Machine-learning estimates, not calculations

| Compound | Space group | Case | Functional | Remark | Result |
|---|---|---|---|---|---|
| monoclinic HfO2 | P21/c | F on O's site next to Mn on Hf's site | ML-estimated HSE06 hybrid DFT | - | pair binding energy (energy cost of separating the pair) for F<sub>O</sub><sup>•</sup> + Mn<sub>Hf</sub>′′′ -> (F<sub>O</sub>–Mn<sub>Hf</sub>)′′ 1.27 eV |
| sapphire (Al<sub>2</sub>O<sub>3</sub>) | - | Cl atom occupying an O lattice site paired with a Si atom occupying an O lattice site | surrogate HSE06 hybrid DFT | - | pair binding energy (energy cost of separating the pair) for neutral defects 4.85 eV |
| monoclinic ZrO<sub>2</sub> | #14 | Ba atom occupying a Zr lattice site paired with a La atom occupying a Zr lattice site | ML-HSE06 hybrid DFT | shallow levels aren't counted | trap depth E<sub>c</sub> − E<sub>t</sub> (-3/-1) 3.34 eV |
| 4H-SiC | #186 | C-vacancy-assisted migration of C-site Mo, neutral charge state | ML-predicted r2SCAN meta-GGA | - | migration barrier 5 eV |